# Learned estimates of DFT results for real and hypothetical materials (not first-principles results)

ML-hybrid DFT (HSE06) gives Mo<sub>2</sub>GaKO<sub>8</sub> (P-1) a predicted band gap of 5.25 eV. ML-hybrid DFT (HSE06) predicts that Tl<sub>5</sub>I<sub>2</sub>Br<sub>3</sub> (C2/m) has a predicted band gap of 2.62 eV. ML-hybrid DFT (HSE06) gives Bi<sub>7</sub>TlSb<sub>4</sub>Te<sub>16</sub>Cl<sub>4</sub> (C2/m) a predicted band gap of 0.95 eV. ML-G0W0 with spin-orbit coupling gives lanthanum metaphosphate (Pm) a predicted band gap of 9.32 eV. ML-hybrid DFT (HSE06) predicts that Na<sub>2</sub>Si<sub>4</sub>Ag<sub>6</sub>Hg<sub>3</sub>As<sub>2</sub>O<sub>20</sub> (P4/nmm) has a predicted band gap of 1.98 eV. ML-hybrid DFT (HSE06) gives ZrTiGe<sub>2</sub>O<sub>8</sub> (I-4m2) a predicted band gap of 4.57 eV. ML-hybrid DFT (HSE06) predicts that Ag2HgZnBr4 (Amm2) has a predicted band gap of 2.55 eV. ML-hybrid DFT (HSE06) predicts that Mo<sub>4</sub>Eu<sub>2</sub>LiCsO<sub>16</sub> (C2) has a predicted band gap of 3.24 eV. ML-hybrid DFT (HSE06) predicts that Bi<sub>3</sub>LaCs<sub>2</sub>O<sub>12</sub> (R-3m) has a predicted band gap of 1.57 eV. ML-DD-r2SCANH with spin-orbit coupling predicts that Pb5HfO8 (Fmm2) has a predicted band gap of 2.72 eV. ML-hybrid DFT (HSE06) predicts that YHAsO<sub>4</sub>·H<sub>2</sub>O (Pbca) has a predicted band gap of 6.14 eV. ML-hybrid DFT (HSE06) gives NpBi<sub>3</sub>Tl<sub>3</sub>S<sub>8</sub> (R-3m) a predicted band gap of 1.36 eV. an ML model of an optimally tuned hybrid with spin-orbit coupling gives Cu<sub>4</sub>S<sub>5</sub> (P2<sub>1</sub>/m) a predicted band gap of 0.88 eV. ML-DD-r2SCANH with spin-orbit coupling gives zinc metaphosphate (C2/m) a predicted band gap of 8.94 eV. ML-hybrid DFT (HSE06) gives Co<sub>4</sub>MgSb<sub>3</sub>P<sub>4</sub>O<sub>24</sub> (C2) a predicted band gap of 2.32 eV. ML-hybrid DFT (HSE06) gives Au<sub>6</sub>Pt<sub>9</sub>Mg<sub>2</sub>Se<sub>3</sub> (Cm) a predicted band gap of 0.00 eV. ML-hybrid DFT (HSE06) predicts that PdNiLa<sub>2</sub>O<sub>6</sub> (P2<sub>1</sub>/c) has a predicted band gap of 2.73 eV. ML-hybrid DFT (HSE06) gives Mn2Cu2Zn3Sn (P4/mmm) a predicted band gap of 0.00 eV. ML-hybrid DFT (HSE06) gives HfMg<sub>4</sub>N<sub>4</sub> (Pbam) a predicted band gap of 2.59 eV. ML-hybrid DFT (HSE06) gives Ni<sub>3</sub>Mg<sub>7</sub>O<sub>10</sub> (P-6m2) a predicted band gap of 4.78 eV. ML-hybrid DFT (HSE06) predicts that Rb<sub>2</sub>YSnP<sub>3</sub>O<sub>12</sub> (Cc) has a predicted band gap of 5.83 eV. ML-hybrid DFT (HSE06) predicts that Cr<sub>6</sub>Pm<sub>2</sub>Si<sub>3</sub>S<sub>16</sub> (Pnma) (remark: 4f levels left out) has a predicted band gap of 1.58 eV. ML-GW (G₀W₀@r2SCAN) predicts that In<sub>8</sub>Cd<sub>3</sub>Mg<sub>3</sub>Te<sub>3</sub>Se<sub>13</sub>S<sub>2</sub> (P1) has a predicted band gap of 2.25 eV. ML-hybrid DFT (HSE06) predicts that Ca<sub>2</sub>Li<sub>4</sub>SbTe<sub>2</sub>Cl (P3m1) has a predicted band gap of 1.79 eV. ML-hybrid DFT (HSE06) gives ReLaN<sub>2</sub> (R3m) a predicted band gap of 0.34 eV. ML-hybrid DFT (HSE06) gives KMg6Zn3Be3ScS14 (Pm) a predicted band gap of 3.35 eV. ML-hybrid DFT (HSE06) predicts that Mn<sub>3</sub>CuBr<sub>8</sub> (R-3m) has a predicted band gap of 0.67 eV. ML-HSE06+D3 predicts that CuGa2RhS5 (Pm) has a predicted band gap of 1.67 eV. ML-hybrid DFT (HSE06) predicts that GaPt<sub>2</sub>CuO<sub>6</sub> (Pm) has a predicted band gap of 1.46 eV. ML-hybrid DFT (HSE06) gives EuPt2Sb2 (No. 215) a predicted band gap of 0.00 eV. ML-hybrid DFT (HSE06) gives VTi<sub>2</sub>Ba<sub>3</sub>O<sub>9</sub> (Pna2<sub>1</sub>) a predicted band gap of 2.49 eV. ML-hybrid DFT (HSE06) predicts that Cr2VCN2 (P-6m2) has a predicted band gap of 0.00 eV.